Formula; Method; Electron barrier [eV]
Re(0001)/Y₂Si₂O₇(111) interface; ML-r2SCAN+rVV10 with HSE06 band edges; 2.35
Cu₃Au(111)/La-terminated La₂SiO₅(010) interface; ML-r2SCAN+rVV10 with HSE06 band edges; 2.67
Zn(0001)/α-cristobalite-type SiO₂(111) interface; ML-r2SCAN+rVV10 with HSE06 band edges; 4.68
Ir(001)/Sn-terminated SrSnO₃(010) interface; ML-r2SCAN+rVV10 with HSE06 band edges; 1.37
Cu(111)/LiTaO₃(112̄0) interface; ML-r2SCAN+rVV10 with HSE06 band edges; 1.35
Au(111)/Bi₂O₃(1̄01) interface; ML-r2SCAN+rVV10 with HSE06 band edges; 2.07
V(110)/LaGaO₃(010) interface; ML-r2SCAN+rVV10 with HSE06 band edges; 1.82
V(110)/BiOCl(001) interface; ML-r2SCAN+rVV10 with HSE06 band edges; 0.04
Pt(001)/LiGaO₂(100) interface; ML-r2SCAN+rVV10 with HSE06 band edges; 2.23
Pb(001)/quartz-type GeO₂(0001) interface; ML-r2SCAN+rVV10 with HSE06 band edges; 0.18
K(110) on TiO2(110) (brookite structure); ML-r2SCAN+rVV10 with HSE06 band edges; 0.23
Ta(110)/α-silicon nitride-type Si₃N₄(101̄0) interface; ML-r2SCAN+rVV10 with HSE06 band edges; 3.43
CuPd(110)/SnO2-terminated BaSnO₃(001) interface; ML-r2SCAN+rVV10 with HSE06 band edges; 0.35
Zn(0001) on BaO-ended BaTiO3(001) (cubic perovskite structure); ML-r2SCAN+rVV10 with HSE06 band edges; 1.05
Fe(110)/BiOCl(001) interface; ML-r2SCAN+rVV10 with HSE06 band edges; -0.15
Pd(001) on MgF2(101) (rutile structure); ML-r2SCAN+rVV10 with HSE06 band edges; 3.79
Ag(111)/SrMoO₄(112) interface; ML-r2SCAN+rVV10 with HSE06 band edges; 1.14
V(110) on La-ended La2SiO5(010) (X1 oxyorthosilicate structure); ML-r2SCAN+rVV10 with HSE06 band edges; 1.72
Ag(111)/SrF₂(111) interface; ML-r2SCAN+rVV10 with HSE06 band edges; 3.66
Rh(111)/HfGeO₄(001) interface; ML-r2SCAN+rVV10 with HSE06 band edges; 2.33
Ni(001)/Mg-terminated KMgF₃(001) interface; ML-r2SCAN+rVV10 with HSE06 band edges; 4.47
Ir(001)/BaF₂(111) interface; ML-r2SCAN+rVV10 with HSE06 band edges; 4.16
Hf(0001)/4H-type SiC(112̄0) interface; ML-r2SCAN+rVV10 with HSE06 band edges; 1.26
Pd(111) on Y2SiO5(001) (X2 oxyorthosilicate structure); ML-r2SCAN+rVV10 with HSE06 band edges; 4.02
Tl(0001)/SrHfO₃(001) interface; ML-r2SCAN+rVV10 with HSE06 band edges; 2.03
Re(0001)/La₂SiO₅(100) interface; ML-r2SCAN+rVV10 with HSE06 band edges; 2.53
AgMg(110)/AlF₃(011̄2) interface; ML-r2SCAN+rVV10 with HSE06 band edges; 2.01
CuAu(101)/Sn-terminated SrSnO₃(010) interface; ML-r2SCAN+rVV10 with HSE06 band edges; 1.20
Na(110)/Sn-terminated SrSnO₃(010) interface; ML-r2SCAN+rVV10 with HSE06 band edges; -0.15
NiAl(110)/rutile-type GeO₂(110) interface; ML-r2SCAN+rVV10 with HSE06 band edges; 0.68
Ni(111)/NaTaO₃(001) interface; ML-r2SCAN+rVV10 with HSE06 band edges; 0.38
CoAl(110)/Sn-terminated CaSnO₃(010) interface; ML-r2SCAN+rVV10 with HSE06 band edges; 1.04